Predictions of a model fitted to DFT (not calculations)

Task: estimate the ML-HSE06 with spin–orbit coupling result for a ZnxCd1−xSe (x = 0.875)/MgS heterostructure on InP(001) (remark: this method failed a lab check).
Answer: band offset VBM(Zn0.875Cd0.125Se) − VBM(MgS) 1.5 eV

Q: What does ML-DD-RSH-CAM give for Na at the Ca position (Na(Ca)) in monoclinic calcium metaphosphate (C2/c) (remark: further charges may be stable)?
A: The (0/-) charge transition level above the VBM is 3.1 eV.

Q: What does ML-HSE give for Y5SnSe4 (I4/m)?
A: The estimated bandgap is 0.0 eV.

Q: What does ML-r²SCAN give for tetragonal Nb5Ta3 (P4/mmm)?
A: The estimated bandgap is 0.0 eV.

Q: What does ML-GGA-PBEsol give for hexagonal GeLa2N (P63/mmc)?
A: The electrical resistivity at 300 K is 99 uOhm cm.

Task: estimate the ML-r2SCAN+rVV10 result for tetragonal Si3Ge (110) [diamond structure (100)] on top of rhombohedral RbLaO2 (0001) (remark: this method failed a lab check).
Answer: work of interfacial separation 0.4 J/m2

Q: What does ML-r²SCAN give for Hf3Ga on amorphous HfO2 with 4.5 O/nm² between them (remark: a learned potential made the glass; this method failed a lab check)?
A: The metal gate effective work function is 3.6 eV.

Task: estimate the ML-r2SCAN+rVV10 result for Fm-3m MgSe(100) on F-43m AlP(100) (remark: this method failed a lab check).
Answer: work of interfacial separation 1.0 J/m2

Q: What does ML-r²SCAN give for cubic Er6S8Y (Fm-3m)?
A: The r2SCAN plasma frequency is 4.8 eV.

Task: estimate the ML-GGA-PBEsol result for ScSbN (Cmce).
Answer: electrical resistivity at 300 K 15 uOhm cm

Task: estimate the ML-r²SCAN result for trigonal Hf2MnSe6Sr (P-31m).
Answer: heat of formation -1.6 eV/atom

Q: What does ML-r2SCAN+rVV10 give for the (001) surface of MoO(CrO4) (P4/n)?
A: The VBM depth below vacuum is 7.2 eV.

Q: What does ML-r²SCAN give for orthorhombic Fe5Ga6Ni (Cmmm)?
A: The heat of formation is -0.1 eV/atom.

Task: estimate the ML-r2SCAN+U result for monoclinic Ca2MoO6Sc (P21/c) (remark: without LO-TO splitting).
Answer: highest phonon wavenumber at q = 0 (without LO–TO splitting) 787 cm^-1

Task: estimate the ML model of a dielectric-dependent hybrid with spin–orbit coupling result for a SrZrO3/LaxY1−xScO3 (x = 0.5) heterostructure on PbHf0.75Ti0.25O3(001) (remark: this method failed a lab check).
Answer: band offset VBM(SrZrO3) − VBM(La0.5Y0.5ScO3) -0.6 eV

Q: What does ML-HSE06 with spin-orbit coupling where it matters, over all directions give for cubic Cu6O9Si2Te (Fm-3m)?
A: The average electron effective mass is 4 m_0.

Task: estimate the ML-GGA-PBEsol result for La5InS4 (I4/m).
Answer: heat of formation -1.9 eV/atom

Task: estimate the ML-r2SCAN+rVV10 result for trigonal S14Te12W7 (P3) (at 300 kelvin).
Answer: isotopically pure lattice thermal conductivity 8 W m-1 K-1

Task: estimate the ML-r²SCAN result for paired W-on-Mn and Mn-on-W antisites in trigonal Mn4NbW (P-3m1) (charge: 0).
Answer: energy required to interchange two atoms on nearby lattice sites 0.6 eV

Q: What does ML-r2SCAN+rVV10 with HSE06 band edges give for P63/mmc Zr(10-11) on P-4m2 InGaP2(100) [zincblende (110)] (remark: this method failed a lab check)?
A: The electron injection barrier is 0.8 eV.

Task: estimate the ML-r2SCAN and r2SCAN+rVV10 result for monoclinic Na2C6O4Br2·2H2O (P21/c).
Answer: static k value 5.8

Task: estimate the ML-r2SCAN+rVV10 result for a Na (110) coating on γ-LiAlO2-structured LiAlO2 (100) (remark: this method failed a lab check).
Answer: work of separation (WoS) 0.3 J/m2

Q: What does ML-r²SCAN give for hexagonal SnTe2Ti (P63/mmc)?
A: The plasma energy is 3.3 eV.

Q: What does ML-r2SCAN+rVV10 with HSE06 band edges give for a CuAu (101) coating on X1 oxyorthosilicate-structured La2SiO5 (100)?
A: The electron injection barrier is 3.2 eV.